Estimated by a model fitted to DFT

[ML-estimated r2SCAN+rVV10] R-3 Y6WO12(01-12) on Pmn21 Cu3AsS4(110): W_sep = 0.86 J/m2